Estimated by a model fitted to DFT

According to ML-estimated HSE06, the (Na<sub>i</sub>–Ni<sub>i</sub>) defect complex in zinc-blende cadmium telluride (remark: shallow levels aren't counted) has a (+2/+1) CTL above the VBM of 0.2 eV.
According to surrogate HSE06, a pair made of interstitial Cl and interstitial vanadium in A-type lanthanum oxide (remark: shallow levels aren't counted) has a (-1/-2) CTL above the VBM of 4.78 eV.
According to ML-predicted HSE06, the (Al<sub>C</sub>–F<sub>i</sub>) defect complex in carbon (No. 227) (remark: shallow levels aren't counted) has a (0/-1) CTL above the VBM of 1.68 eV.
According to ML-predicted HSE06, Fe on Zn's site next to Mn on Zn's site in wurtzite ZnO (P63mc) (remark: shallow levels aren't counted) has a (+2/+1) CTL above the VBM of 0.36 eV.
According to ML-predicted HSE06, the (N<sub>O</sub>–N<sub>O</sub>) defect complex in o-hafnium oxide (No. 29) (remark: shallow levels aren't counted) has a (+4/+3) CTL above the VBM of 1.53 eV.
At the ML-estimated HSE06 level, the (C<sub>O</sub>–Ga<sub>Ce</sub>) defect complex in ceria (CeO<sub>2</sub>) (No. 225) (remark: shallow levels aren't counted) shows a (-2/-3) CTL above the VBM of 3.04 eV.
At the ML-estimated HSE06 level, the complex formed by manganese in an interstitial position and boron replacing zinc in IGZO (P2/m) (long-range-ordered alloy) (remark: shallow levels aren't counted) shows a (+3/+2) CTL above the VBM of 1.74 eV.
According to ML-HSE06, the (In<sub>Si</sub>–Sc<sub>C</sub>) defect complex in 4H-silicon carbide (No. 186) (remark: shallow levels aren't counted) has a (+2/+1) CTL above the VBM of 0.21 eV.
According to estimated HSE06, the (Ga<sub>B</sub>–W<sub>B</sub>) defect complex in boron nitride (No. 216) (remark: shallow levels aren't counted) has a (+2/+1) CTL above the VBM of 2.54 eV.
According to surrogate HSE06, Cu on Mg's site next to Ti on Mg's site in MgO (Fm-3m) (remark: shallow levels aren't counted) has a (+3/+2) CTL above the VBM of 0.3 eV.
At the ML-HSE06 level, the (V<sub>Zr</sub>–C<sub>i</sub>) defect complex in monoclinic zirconia (No. 14) (remark: shallow levels aren't counted) shows a (-2/-3) CTL above the VBM of 4.12 eV.
According to ML-predicted HSE06, the (Ag<sub>Ga</sub>–O<sub>N</sub>) defect complex in wurtzite gallium nitride (remark: shallow levels aren't counted) has a (0/-1) CTL above the VBM of 1.13 eV.
According to surrogate HSE06, the (S<sub>O</sub>–V<sub>Cu</sub>) defect complex in cuprite cuprous oxide (remark: shallow levels aren't counted) has a (+1/0) CTL above the VBM of 0.58 eV.
At the surrogate HSE06 level, the (As<sub>Be</sub>–Na<sub>i</sub>) defect complex in bromellite (beryllium oxide) (remark: shallow levels aren't counted) shows a (+3/+2) CTL above the VBM of 1.85 eV.
According to ML-predicted HSE06, the (Ag<sub>Zr</sub>–Mg<sub>Zr</sub>) defect complex in zircon (ZrSiO<sub>4</sub>) (remark: shallow levels aren't counted) has a (-2/-3) CTL above the VBM of 1.54 eV.
At the ML-predicted HSE06 level, F on Sb's site next to interstitial Na in zinc-blende GaSb (F-43m) (remark: shallow levels aren't counted) shows a (+1/-1) CTL above the VBM of 0.38 eV.